Estimates, from a fitted model

ML-estimated volume modulus [GPa]:
HfSb0.388C0.582, 170
W3Ni2N, 372
KOsN3, 36.3
CrIr5PdPt, 291
P0.27Lu0.73B, 162
BaPdO3, 87
K0.0539Nb3In0.4851Te4, 71
K4Ti3Se9, 23.7
Co0.9Cu0.1Cl, 35.7
TiAs2 (titanium diarsenide), 125
Ni2Mo3C0.4N0.6, 342
AgPN2, 183
P4Pd4W5, 224
Ge41Mo8, 117
Ba0.92Pt4Ti9.4Ge2.6, 142
Ce2Br6O19, 30.0